1. LaSc0.25In0.75O3/SrTiO3 on LSAT(001): an ML model of a dielectric-dependent hybrid+SOC (remark: this method failed a lab check) ΔE_v (LaSc0.25In0.75O3 relative to SrTiO3) 0.06 eV
2. SrTiO3/SrSnO3 heterojunction, (001) orientation, at the in-plane lattice constant of Ba0.5Sr0.5TiO3: an ML model of a dielectric-dependent hybrid+SOC (remark: this method failed a lab check) ΔE_v (SrTiO3 relative to SrSnO3) 1.05 eV
3. Ba0.5Sr0.5Zr0.75Ti0.25O3/Ba0.5Pb0.5SnO3 heterojunction, (001) orientation, at the in-plane lattice constant of Ba0.5Pb0.5ZrO3: an ML model of a dielectric-dependent hybrid+SOC (remark: this method failed a lab check) ΔE_v (Ba0.5Sr0.5Zr0.75Ti0.25O3 relative to Ba0.5Pb0.5SnO3) -0.06 eV
4. Na0.5Ag0.5NbO3/CaSnO3 heterojunction, (001) orientation, at the in-plane lattice constant of NaNbO3: an ML model of a dielectric-dependent hybrid+SOC (remark: this method failed a lab check) ΔE_v (Na0.5Ag0.5NbO3 relative to CaSnO3) 1.62 eV